At the ML-r2SCAN with HSE06's shift level, amorphous Ti53Hf47 oxide (remark: a learned potential made the glass; this method failed a lab check) shows a predicted Tauc band gap of 4.16 eV.
At the ML-HSE06 hybrid DFT level, the copper gallium tin telluride Cu₂GaSnTe₄ [I-42m, No. 121] shows a predicted energy band gap of 0.00 eV.